At the ML-DFT-r2SCAN level, Re5Ir2B7 (space group No. 187) shows a bulk modulus of 354 GPa.
At the ML-DFT-r2SCAN level, Tb2Ag2SeS2O5 (space group No. 2) shows a bulk modulus of 83 GPa.